Machine-learning estimates, not calculations

orthorhombic LaFeO$_{3}$ (100) grown on cubic ZnSe (110)
functional: ML-predicted r²SCAN+rVV10
work of separation: 1.21 J/m²